AlNaO8S2 in C2/m
functional: ML-r2SCAN meta-GGA
distance to the next valence band: 0.283 eV

FeO6Y3 in Cmc21
functional: ML-r2SCAN meta-GGA
distance to the next valence band: 0.018 eV

BiH14C10O4 in P-1
functional: ML-r2SCAN+rVV10
distance to the next valence band: 0.244 eV

H4P2Sr3 in R-3m
functional: ML-r2SCAN+rVV10
distance to the next valence band: 0.121 eV

AcCa2NaTe4 in P2/m
functional: ML-r2SCAN+rVV10
distance to the next valence band: 0.004 eV

Cl3MgNa in Pnma
functional: ML-r2SCAN meta-GGA
distance to the next valence band: 0.001 eV

C14H11NO3Se in P21/m
functional: ML-r2SCAN+rVV10
distance to the next valence band: 0.006 eV

AgAl5Se8 in Cmm2
functional: ML-r2SCAN+rVV10
distance to the next valence band: 0.013 eV

BrI3 in Pnnm
functional: ML-r2SCAN+rVV10
distance to the next valence band: 0.002 eV

I6In2K3Tl in C2/m
functional: ML-r2SCAN+rVV10
distance to the next valence band: 0.249 eV

CsLi2Na6S12Sb3 in P-1
functional: ML-r2SCAN+rVV10
distance to the next valence band: 0.006 eV

H8Mg4MoNaPo2 in P1
functional: ML-r2SCAN meta-GGA
distance to the next valence band: 0.135 eV

C15H13KN2ONb2 in P-1
functional: ML-r2SCAN+rVV10
distance to the next valence band: 0.019 eV

NbO6TcTl in Imma
functional: ML-r2SCAN meta-GGA
distance to the next valence band: 0.013 eV

F6MgTe in P3m1
functional: ML-r2SCAN meta-GGA
distance to the next valence band: 1.912 eV

C3H6ClPO in P21/c
functional: ML-r2SCAN+rVV10
distance to the next valence band: 0.001 eV

Sr3Ga2O6 in I4/mmm
functional: ML-r2SCAN meta-GGA
distance to the next valence band: 0.052 eV

AtCsI2 in R-3m
functional: ML-r2SCAN+rVV10
distance to the next valence band: 0.008 eV

Cu3O12Pu3SrZr in I4/mcm
functional: ML-r2SCAN meta-GGA
distance to the next valence band: 0.003 eV

InNOZn in Pca21
functional: ML-r2SCAN meta-GGA
distance to the next valence band: 0.002 eV

BrO2SeTl in P21/m
functional: ML-r2SCAN meta-GGA
distance to the next valence band: 0.072 eV

Cd2ZnSeO6 in P63/m
functional: ML-r2SCAN meta-GGA
distance to the next valence band: 0.000 eV

Ag3AlIn2Po6 in C2
functional: ML-r2SCAN+rVV10
distance to the next valence band: 0.015 eV

Cu3HgS9Se3W2 in P64
functional: ML-r2SCAN+rVV10
distance to the next valence band: 0.004 eV

AlCdSbTe3 in Cm
functional: ML-r2SCAN meta-GGA
distance to the next valence band: 0.630 eV

Br2ClIr in C2/m
functional: ML-r2SCAN+rVV10
distance to the next valence band: 0.281 eV

KS12TaW5 in Pm
functional: ML-r2SCAN+rVV10
distance to the next valence band: 0.251 eV

C3H4KN7O in P-1
functional: ML-r2SCAN+rVV10
distance to the next valence band: 0.018 eV

K2O15Si6Sn in Cc
functional: ML-r2SCAN meta-GGA
distance to the next valence band: 0.004 eV

As4Ba2In2Sr in C2/m
functional: ML-r2SCAN+rVV10
distance to the next valence band: 0.426 eV

Mg3Na2O12S4 in P-1
functional: ML-r2SCAN meta-GGA
distance to the next valence band: 0.050 eV

Ac3AsTe3 in P21/m
functional: ML-r2SCAN+rVV10
distance to the next valence band: 0.019 eV